Estimated by a model fitted to DFT

Fm-3m Fe3Al(100) on F-43m CuI(110) was studied in estimated r2SCAN+rVV10 (remark: this method failed a lab check: work of separation), where its work per unit area to separate the interface into two free surfaces equals 1.4 J/m2. the Cr(110) [Im-3m]/TiO(001) [C2/m] interface was studied in estimated r2SCAN+rVV10, where its work per unit area to separate the interface into two free surfaces equals 2.7 J/m2. Within estimated r2SCAN+rVV10, the InGaP2(100) [P-4m2] [zincblende (110)]/BP(110) [F-43m] interface is found to have a work per unit area to separate the interface into two free surfaces of 1.8 J/m2. Within estimated r2SCAN+rVV10, a film of Pt3Sn(111) on aluminium diboride-type MgB2(10−11) (remark: this method has passed no lab check, and failed one on pairs that react) is found to have a reversible work per unit area to separate the interface into two free surfaces of 2.9 J/m2. Within estimated r2SCAN+rVV10, Pm-3m LaZn(110) on I4/mmm Ca4P2O(001) (remark: this method failed a lab check: work of separation) is found to have a work per unit area to separate the interface into two free surfaces of 1 J/m2. the Mo3Si(110) [Pm-3n]/Sr3GeO(010) [Pnma] interface was studied in estimated r2SCAN+rVV10 (remark: this method failed a lab check: work of separation), where its work per unit area to separate the interface into two free surfaces equals 1.8 J/m2. Within estimated r2SCAN+rVV10, Pm-3m CsPbF3(110) on I-42d ZnCN2(110) is found to have a work per unit area to separate the interface into two free surfaces of 0.6 J/m2. the CuAu(001) [P4/mmm]/Y5Si3(0001) [P6_3/mcm] interface was studied in estimated r2SCAN+rVV10, where its work per unit area to separate the interface into two free surfaces equals 3.5 J/m2. a film of Al3Sc(111) on β-NaFeO2-type LiGaO2(010) was studied in estimated r2SCAN+rVV10 (remark: this method failed a lab check: a work of adhesion's change between two substrates), where its reversible work per unit area to separate the interface into two free surfaces equals 1.8 J/m2. Within estimated r2SCAN+rVV10, I-42d CuBS2(101) on Ia-3 Lu2O3(110) is found to have a work per unit area to separate the interface into two free surfaces of 1.3 J/m2. Within estimated r2SCAN+rVV10, the Pt(111) [Fm-3m]/CaMg2As2(0001) [P-3m1] interface (remark: this method failed a lab check: work of separation) is found to have a work per unit area to separate the interface into two free surfaces of 2.2 J/m2. Within estimated r2SCAN+rVV10, the NiB(111) [Cmcm]/ZnSe(110) [F-43m] interface (remark: this method failed a lab check: work of separation) is found to have a work per unit area to separate the interface into two free surfaces of 0.6 J/m2. the Pa(101) [I4/mmm]/Ir(110) [Fm-3m] interface was studied in estimated r2SCAN+rVV10, where its work per unit area to separate the interface into two free surfaces equals 6.7 J/m2. Fm-3m Au(110) on P42/mnm GeO2(110) was studied in estimated r2SCAN+rVV10 (remark: this method failed a lab check: work of separation), where its work per unit area to separate the interface into two free surfaces equals 0.9 J/m2. Within estimated r2SCAN+rVV10, the HfO2(001) [P4_2/nmc]/ZnSiN2(010) [Pna2_1] interface is found to have a work per unit area to separate the interface into two free surfaces of 3 J/m2. Within estimated r2SCAN+rVV10, a film of Ir(111) on ζ-Fe2N-type Mo2C(111) (remark: this method has passed no lab check, and failed one on pairs that react) is found to have a reversible work per unit area to separate the interface into two free surfaces of 4.2 J/m2.